Estimated by a model fitted to DFT

Q: What does ML-predicted r²SCAN+rVV10 give for NaRhO₂(0001) covered by MgPSe₃(0001)?
A: The W_sep is 0.6 J/m².

Q: What does ML-predicted r²SCAN+rVV10 give for P63/mcm Nb5N6(10-10) on P21/m NbSe3(001)?
A: The W_sep is 1.8 J/m².

Task: estimate the ML-predicted r²SCAN+rVV10 result for P4/mmm MnAl(001) on I4/mcm Hf2Si(001).
Answer: W_sep 4.1 J/m²

Task: estimate the ML-predicted r²SCAN+rVV10 result for Fd-3m YPt2(111) on P212121 ZnO2H2(010) (remark: this method failed a lab check: work of separation).
Answer: W_sep 2.4 J/m²

Task: estimate the ML-predicted r²SCAN+rVV10 result for TlInS₂(0001) covered by CoGa(110) (remark: this method failed a lab check: work of separation).
Answer: W_sep 0.7 J/m²

Task: estimate the ML-predicted r²SCAN+rVV10 result for P-6m2 TaN(10-10) on P4/mmm BaNb4O6(100).
Answer: W_sep 3.6 J/m²

Q: What does ML-predicted r²SCAN+rVV10 give for ThTe(110) covered by Pd₃B(001)?
A: The W_sep is 2.8 J/m².

Task: estimate the ML-predicted r²SCAN+rVV10 result for NbRuSb(110) covered by TiN(100) (remark: this method failed a lab check: work of separation).
Answer: W_sep 1.7 J/m²